Estimates, from a fitted model

# ML-estimated optical dielectric constant; ML-estimated volume per atom [Å³ per atom]; ML-estimated thermal conductivity [W/(cm K)]; ML-estimated band gap energy [eV]
Rb2Pr3Sm2Yb3S13 is 5.6 25.5 0.011 1.95
GeC (P63mc) is 7.2 11.87 4.4 2.80
Fe0.66Ni0.34Ga2O4 is 3.8 10.48 0.046 2.84
Pb1.83Mg0.1Nb1.9O6.39 is 5.8 14.05 0.012 3.39
SiGe2Se6 is 6.3 27.1 0.016 2.32
LiI0.85Br0.15O3 is 3.4 13.86 0.009 4.17
Ba0.29Eu0.71TiO3 is 6.1 12.31 0.024 1.94
Sr2OsSeS3 is 7.6 23.6 0.010 0.66
ZrCl2.8101Br0.4199 is 6.3 27.6 0.017 1.41
Sr0.66Sn0.34O is 4.6 17.96 0.020 2.72
Sr2CoSn2O7 is 3.6 14.02 0.025 2.54
KVZnO4 is 3.0 16.08 0.020 3.43
zirconium nitride fluoride is 5.2 12.38 0.065 3.14
monoclinic CdFeF5 (C2/c) is 2.4 13.69 0.029 3.81
Dy2Zr2O7 is 4.2 13.15 0.019 4.77
Sc3SbO7 is 4.1 11.53 0.036 4.84
bismuth dichloride is 5.4 28.0 0.009 2.63
Pb3MgSb2O9 is 5.1 13.38 0.018 3.30
YFe17Se17 is 10 19.28 0.034 0.67
Ba2VFeO6 is 4.6 14.53 0.028 1.75
Mg0.46Cu0.54Al2S4 is 5.5 18.40 0.023 2.93
LiNbSnO5 is 4.2 11.93 0.033 3.85
KC3 is 2.8 18.74 0.13 3.93
La2ZnO4 is 4.3 15.03 0.027 4.18
KSmTe2 is 6.1 36.3 0.018 2.19
Ge2Sb2Te4O is 29 27.0 0.0055 0.67
SeBr3.92Cl0.08 is 5.3 33.6 0.0062 2.45
BaY2Se4 is 6.1 28.4 0.015 2.29
Rb2GeTe2 is 5.3 39.9 0.0069 1.56
SrCo2Se2O is 6.6 19.71 0.018 1.04
CaAl2B2O7 is 2.3 12.84 0.050 6.81
Si2Ag4AsP5 is 12 18.97 0.008 1.25